Estimated by a model fitted to DFT

ML-predicted HSE gives Mg on Si's site next to N on O's site in HfSiO4 [I41/amd] a pairing energy for neutral defects (positive if bound) of 2.47 eV. surrogate HSE gives Li on the Zn site paired with an interstitial C atom in B4 ZnO a pairing energy for Li_Zn⁻¹ + C_i⁺¹ -> (Li_Zn-C_i)⁰ (positive if bound) of 1.22 eV. ML-predicted HSE predicts that As on the W site paired with Sr on the W site in 2H-WSe2 (remark: shallow levels aren't counted) has a trap level Et − Ev (-2/-3) of 1.35 eV. ML-r²SCAN gives diffusion of interstitial Ti in CdTe [F-43m] (zinc-blende, q=+1) a migration barrier of 1.02 eV. surrogate r²SCAN gives diffusion of interstitial Hf in ZnTe [F-43m] (zinc-blende, q=+2) a migration barrier of 1.57 eV. surrogate r²SCAN gives diffusion of interstitial Hf in GaAs [F-43m] (zinc-blende, q=+1) a migration barrier of 2.01 eV. estimated r²SCAN predicts that Co migration by the interstitial mechanism in Ge [Fd-3m] (diamond-cubic, charge 0) has a migration barrier of 0.18 eV. surrogate HSE gives Si on the Ga site paired with an interstitial Be atom in alpha-GaN a pairing energy for neutral defects (positive if bound) of -0.2 eV. estimated HSE predicts that As on Zr's site next to N on O's site in monoclinic ZrO2 [P21/c] has a pairing energy for EF at midgap (positive if bound) of 1.08 eV. ML-estimated HSE gives Mg on the Ga site paired with Re on the Ga site in β-Ga2O3 [C2/m] a pairing energy for Mg_Ga⁻¹ + Re_Ga⁺³ -> (Mg_Ga-Re_Ga)⁺² (positive if bound) of 1.19 eV. ML-r²SCAN gives La migration by the vacancy mechanism in Sc2O3 [Ia-3] (bixbyite, on Sc's site, paired with a vacancy of Sc, charge -3) a migration barrier of 2.83 eV. ML-HSE predicts that an O monovacancy paired with an interstitial Fe atom in rutile GeO2 has a pairing energy for V_O⁺¹ + Fe_i⁺¹ -> (V_O-Fe_i)⁺² (positive if bound) of 1.22 eV. ML-estimated HSE gives Fe on the Al site paired with Mg on the Al site in wurtzite AlN (remark: shallow levels aren't counted) a trap level Et − Ev (0/-1) of 1.09 eV. surrogate HSE predicts that an O monovacancy paired with an interstitial Cu atom in quartz (SiO2) [P3_221] (remark: shallow levels aren't counted) has a trap depth Ec − Et (+4/+3) of 7.36 eV. ML-estimated r²SCAN predicts that diffusion of interstitial Ta in SiC [P6_3mc] (4H, q=+3) has a migration barrier of 2.05 eV. ML-HSE predicts that Ca on the B site paired with an interstitial C atom in h-BN [P6_3/mmc] has a pairing energy for EF at the VBM (positive if bound) of 1.2 eV. ML-estimated r²SCAN predicts that diffusion of interstitial W in ordered In0.5Ga0.5As [P-4m2] (ordered zinc-blende, q=+3) has a migration barrier of 1.36 eV. estimated HSE predicts that B on the W site paired with F on the S site in tungstenite (WS2) [P6_3/mmc] has a pairing energy for B_W⁻² + F_S⁰ -> (B_W-F_S)⁻² (positive if bound) of 1.81 eV. ML-estimated HSE predicts that a substitutional Al dopant paired with an interstitial Ni atom in diamond (C) has a pairing energy for Al_C⁻¹ + Ni_i⁰ -> (Al_C-Ni_i)⁻¹ (positive if bound) of 0.63 eV. ML-estimated HSE predicts that Ti on the La site paired with a La monovacancy in rhombohedral LaAlO3 [R-3c] (remark: shallow levels aren't counted) has a trap level Et − Ev (0/-1) of 0.62 eV. ML-r²SCAN predicts that migration of the P_Al–V_Al pair in Al [Fm-3m] (fcc) has a migration barrier of 0.95 eV. surrogate HSE gives Al on the In site paired with antisite In on the P sublattice in zinc-blende InP [F-43m] a pairing energy for Al_In⁰ + In_P⁻² -> (Al_In-In_P)⁻² (positive if bound) of 0.16 eV. surrogate HSE gives an O monovacancy paired with an interstitial vanadium atom in monoclinic HfO2 [P2_1/c] (remark: shallow levels aren't counted) a trap depth Ec − Et (+3/+2) of 2.57 eV. estimated r²SCAN predicts that migration of the F_Ni–V_Ni pair in NiSi [Pnma] (orthorhombic) has a migration barrier of 2.2 eV.